At the ML-r2SCAN+rVV10 level, monoclinic AsTe₄Ti₄ (#12) shows a single-crystal elastic constant C44 of 45.5 GPa.
At the ML-DFT-r2SCAN level, cubic Hf₄LaSr (#216) shows a single-crystal elastic constant C44 of 37.9 GPa.
According to ML-DFT-r2SCAN, Zr3O2Al (P63/mmc) has a single-crystal elastic constant C44 of 101.6 GPa.
At the ML-DFT-r2SCAN level, tetragonal Mg₂₁Pd₈ (#88) shows a single-crystal elastic constant C44 of 32.2 GPa.
At the ML-DFT-r2SCAN level, orthorhombic Ag₃Al₄Ca₂Si₂ (#65) shows a single-crystal elastic constant C44 of 37.5 GPa.
At the ML-r2SCAN+rVV10 and r2SCAN level, orthorhombic Ag₃NbS₂Se₂ (#35) shows a single-crystal elastic constant C44 of 7.3 GPa.
At the ML-DFT-r2SCAN level, orthorhombic CGaHf₃ (#63) shows a single-crystal elastic constant C44 of 104.2 GPa.
At the ML-DFT-r2SCAN level, Sc4ZrP4 (I4/m) shows a single-crystal elastic constant C44 of 52.9 GPa.
According to ML-DFT-r2SCAN, cubic In₂Ni (#198) has a single-crystal elastic constant C44 of 36.8 GPa.
At the ML-DFT-r2SCAN level, monoclinic CoFrK₂O₂ (#11) shows a single-crystal elastic constant C44 of 7.5 GPa.
At the ML-DFT-r2SCAN level, tetragonal Cr₁₂Mo₂Sn₂W₇Y₁₅ (#123) shows a single-crystal elastic constant C44 of 44.2 GPa.
According to ML-DFT-r2SCAN, tetragonal CrNbO₅Zn₅ (#129) has a single-crystal elastic constant C44 of 38.7 GPa.
According to ML-DFT-r2SCAN, orthorhombic Rh₄Y₃Zn₄ (#71) has a single-crystal elastic constant C44 of 29.2 GPa.
At the ML-DFT-r2SCAN level, tetragonal As₂BiCo₄La₃Sm (#129) shows a single-crystal elastic constant C44 of 31.7 GPa.
According to ML-r2SCAN+rVV10, rhombohedral F₄PdRb₂ (#161) has a single-crystal elastic constant C44 of 12.5 GPa.
At the ML-DFT-r2SCAN level, monoclinic GaO₆Y₃ (#14) shows a single-crystal elastic constant C44 of 80.0 GPa.
According to ML-DFT-r2SCAN, orthorhombic CaGa₆In (#25) has a single-crystal elastic constant C44 of 20.5 GPa.
According to ML-DFT-r2SCAN, monoclinic Ca₂GaZn₃ (#8) has a single-crystal elastic constant C44 of 40.4 GPa.
At the ML-r2SCAN+U and HSE06 level, FeGaTiO5 (Cmc21) shows a single-crystal elastic constant C44 of 66.2 GPa.
According to ML-DFT-r2SCAN, orthorhombic Ba₂GaPd₂ (#43) has a single-crystal elastic constant C44 of 13.5 GPa.
At the ML-DFT-r2SCAN level, tetragonal NbPRh₅ (#123) shows a single-crystal elastic constant C44 of 118.9 GPa.
According to ML-r2SCAN+rVV10, tetragonal Gd₃K₆Ni₆S₂₀Zn₂ (#123) has a single-crystal elastic constant C44 of 20.1 GPa.
According to ML-r2SCAN+U, orthorhombic F₈PbY₂ (#29) has a single-crystal elastic constant C44 of 38.4 GPa.
According to ML-DFT-r2SCAN, rhombohedral Ag₃Ca₈CeCuIn₂₅ (#160) has a single-crystal elastic constant C44 of 23.4 GPa.
At the ML-r2SCAN+rVV10 level, trigonal Ca₂N₂Sr (#164) shows a single-crystal elastic constant C44 of 25.1 GPa.
According to ML-DFT-r2SCAN, tetragonal Nb₈Zn (#139) has a single-crystal elastic constant C44 of 30.4 GPa.
According to ML-DFT-r2SCAN, rhombohedral GaIn₆Rb (#166) has a single-crystal elastic constant C44 of 13.5 GPa.
According to ML-DFT-r2SCAN, triclinic AuBaScSe₃ (#1) has a single-crystal elastic constant C44 of 19.9 GPa.
At the ML-r2SCAN+rVV10 level, C9H11N3S2 (P-1) shows a single-crystal elastic constant C44 of 6.5 GPa.
At the ML-DFT-r2SCAN level, monoclinic Ca₂Ge₂Li₄MgN₆ (#12) shows a single-crystal elastic constant C44 of 76.4 GPa.
At the ML-DFT-r2SCAN level, NbCo3Cu3PdPt4Au4 (Pc) shows a single-crystal elastic constant C44 of 73.7 GPa.
At the ML-DFT-r2SCAN level, hexagonal CoHf₆Te₂ (#189) shows a single-crystal elastic constant C44 of 86.0 GPa.